Surrogate-model predictions

| Formula | Method | Remark | Result |
|---|---|---|---|
| cubic Co₂MnGa(110)/rock-salt TbAs(100) interface | surrogate r2SCAN+rVV10 | - | work of separation per unit area 2.17 J m⁻² |
| Ga(010) in contact with Mo-terminated MoB₂(0001) | surrogate r2SCAN+rVV10 | this method has passed no lab check, and failed one on pairs that react | interface separation energy 3.82 J m⁻² |